{"formula": "cubic potassium metaaluminate", "xc": "ML-GW (G₀W₀@r²SCAN)", "estimated bandgap [eV]": 6.6}
{"formula": "monoclinic AgIr4O8", "sg": "C2/m", "xc": "ML-HSE", "estimated bandgap [eV]": 0.0}
{"formula": "tetragonal Be2PbSiP4", "sg": "I-4", "xc": "ML-HSE", "estimated bandgap [eV]": 0.8}
{"formula": "triclinic germanium(II) selenide", "sg": "P1", "xc": "ML-HSE06 with spin-orbit coupling", "estimated bandgap [eV]": 1.0}
{"formula": "tetragonal Pb4AgTiO", "sg": "I4mm", "xc": "ML-HSE", "estimated bandgap [eV]": 0.0}
{"formula": "monoclinic C3H2AgN3O2", "sg": "P21/c", "xc": "ML-HSE", "estimated bandgap [eV]": 3.3}
{"formula": "monoclinic Co30AlTiO32", "sg": "Cc", "xc": "ML-HSE", "estimated bandgap [eV]": 2.1}
{"formula": "hexagonal PbTiO2", "sg": "P63/mmc", "xc": "ML-HSE", "estimated bandgap [eV]": 0.0}
{"formula": "triclinic RbAg7Bi7RuF32", "sg": "P1", "xc": "ML-HSE", "estimated bandgap [eV]": 3.0}
{"formula": "monoclinic NaPd4O8", "sg": "Cm", "xc": "ML-HSE", "estimated bandgap [eV]": 1.2}
{"formula": "K2Pa2CeSr6", "sg": "C2/m", "xc": "ML-HSE", "estimated bandgap [eV]": 0.0}
{"formula": "monoclinic AgTi6Ta3O20", "sg": "C2", "xc": "ML-HSE", "estimated bandgap [eV]": 3.2}
{"formula": "trigonal GdTiSi4RhO12", "sg": "P31", "xc": "ML-HSE", "estimated bandgap [eV]": 2.4}
{"formula": "BaPtV2O8", "sg": "C2/m", "xc": "ML-DD-r²SCANH with spin-orbit coupling", "estimated bandgap [eV]": 4.0}
{"formula": "Zr5Sb2Se4", "sg": "P212121", "xc": "ML-HSE", "estimated bandgap [eV]": 0.0}
{"formula": "triclinic Mg7CuIn8F40", "sg": "P-1", "xc": "ML-HSE", "estimated bandgap [eV]": 4.5}
{"formula": "trigonal YZrO2N", "sg": "P-3m1", "xc": "ML-HSE", "estimated bandgap [eV]": 3.4}
{"formula": "monoclinic Ni2Te3O8", "sg": "C2/c", "xc": "ML-HSE", "estimated bandgap [eV]": 4.4}
{"formula": "monoclinic Cs2Hg(SO3)2", "sg": "C2/m", "xc": "ML-HSE", "estimated bandgap [eV]": 4.1}
{"formula": "triclinic YSn4Ta3O13", "sg": "P1", "xc": "ML-HSE", "estimated bandgap [eV]": 2.3}
{"formula": "C12H6MnPa2O4", "sg": "C2/c", "xc": "ML-HSE", "estimated bandgap [eV]": 2.7}
{"formula": "monoclinic RbCaPO4", "sg": "P21/m", "xc": "ML-HSE", "estimated bandgap [eV]": 6.7}
{"formula": "strontium fluorapatite (Sr5(PO4)3F)", "xc": "ML-HSE", "estimated bandgap [eV]": 7.2}
{"formula": "monoclinic Na2IrH7", "sg": "C2/c", "xc": "ML-HSE", "estimated bandgap [eV]": 5.0}